Surrogate-model predictions

ML-estimated r2SCAN+rVV10 gives Ru(0001) on Mo-ended SrMoO3(001) (cubic perovskite structure) (remark: this method has passed no lab check, and failed one on pairs that react) a work of separation of 3.02 J/m². ML-estimated r2SCAN+rVV10 predicts that the tetragonal Ba₂Nb₅O₉(001)/bcc W(100) interface has a work of separation of 2.74 J/m². ML-estimated r2SCAN+rVV10 predicts that Fm-3m PbSe(100) on Fm-3m RbBr(100) has a work of separation of 0.24 J/m². ML-estimated r2SCAN+rVV10 gives P63/mmc Tc(0001) on P6/mmm La10Si8O3(10-10) a work of separation of 3.14 J/m². ML-estimated r2SCAN+rVV10 predicts that the tetragonal Ba₃SiO₅(110)/rhombohedral CaPtF₆(011̄2) interface has a work of separation of 1.27 J/m². ML-estimated r2SCAN+rVV10 gives the orthorhombic PtSi(011)/orthorhombic RuSb₂(010) interface (remark: this method failed a lab check: work of separation) a work of separation of 1.91 J/m². ML-estimated r2SCAN+rVV10 predicts that the α-Pt₂Si(101)/hexagonal PtSb(101̄1) interface has a work of separation of 2.48 J/m². ML-estimated r2SCAN+rVV10 predicts that the monoclinic YTaO₄(001)/tetragonal CaO₂(001) interface has a work of separation of 0.86 J/m². ML-estimated r2SCAN+rVV10 predicts that the cubic YPt₃(111)/hexagonal MoSe₂(0001) interface (remark: this method failed a lab check: work of separation) has a work of separation of 1.18 J/m². ML-estimated r2SCAN+rVV10 gives the cubic FeNi₃(100)/monoclinic BiSe₂(100) interface (remark: this method failed a lab check: work of separation) a work of separation of 2.69 J/m². ML-estimated r2SCAN+rVV10 predicts that P63/mmc WS2(0001) on P63mc CdS(0001)B has a work of separation of 0.35 J/m². ML-estimated r2SCAN+rVV10 gives the cubic C(110)/rhombohedral TlSbTe₂(101̄4) interface a work of separation of 1.53 J/m². ML-estimated r2SCAN+rVV10 predicts that the WC-type MoP(101̄1)/orthorhombic PdSi(011) interface has a work of separation of 2.8 J/m². ML-estimated r2SCAN+rVV10 predicts that the cubic CoSi(110)/cubic ThN(110) interface has a work of separation of 2.51 J/m². ML-estimated r2SCAN+rVV10 predicts that the tetragonal HfO₂(101)/rhombohedral Sb₂Te₃(0001) interface has a work of separation of 0.39 J/m². ML-estimated r2SCAN+rVV10 gives the benitoite-type BaTiSi₃O₉(0001)/hexagonal GaN(0001)A interface a work of separation of 2.54 J/m².